orthorhombic Ni5Ir [Cmmm]
functional: ML-DFT (r2SCAN)
resistivity–mean free path product along the worst axis: 8.3 ×10⁻¹⁶ Ω m²

tetragonal CaGaN2 [P4/mmm]
functional: ML-DFT (r2SCAN)
resistivity–mean free path product along the worst axis: 30.9 ×10⁻¹⁶ Ω m²

orthorhombic Au2RhSn6 [Amm2]
functional: ML-DFT (r2SCAN)
resistivity–mean free path product along the worst axis: 27.6 ×10⁻¹⁶ Ω m²

YScTi2P4 [P2/m]
functional: ML-DFT (r2SCAN)
resistivity–mean free path product along the worst axis: 18.2 ×10⁻¹⁶ Ω m²

hexagonal Hf4ZrReSi5Ru2 [P63/mmc]
functional: ML-DFT (r2SCAN)
resistivity–mean free path product along the worst axis: 32.4 ×10⁻¹⁶ Ω m²

orthorhombic CaZn10Ga [Pmmm]
functional: ML-DFT (r2SCAN)
resistivity–mean free path product along the worst axis: 16.0 ×10⁻¹⁶ Ω m²

tetragonal La2Cr4GaSn3 [P-4m2]
functional: ML-DFT (r2SCAN)
resistivity–mean free path product along the worst axis: 74 ×10⁻¹⁶ Ω m²

TaCo4Pt2WSe12 [Cmcm]
functional: ML-r2SCAN+rVV10
resistivity–mean free path product along the worst axis: 151 ×10⁻¹⁶ Ω m²